Values estimated by a neural network for possibly hypothetical materials:

When interstitial Ce (Ce_i) in trigonal Ce2N2S (space group P-3m1, trigonal) (in the growth environment that most promotes this defect) is calculated with ML-r²SCAN with HSE06 band edges (remark: further charges may be stable), the defect formation energy E^f for a mid-gap Fermi level is 2.72 eV. When interstitial Cu in Na2CuO2 (space group Immm) (in the growth that favours it most) is calculated with ML-r²SCAN with HSE06 band edges (remark: further charges may be stable), the defect formation energy E^f for a mid-gap Fermi level is 2.39 eV.